Machine-learning estimates for possibly hypothetical materials (not calculations)

Crystal; Functional; Remark; Work of separation [J/m2]
Fm-3m Ag(100) on F-43m BN(100), fit 2; ML-r²SCAN+rVV10; this method failed a lab check; 1.31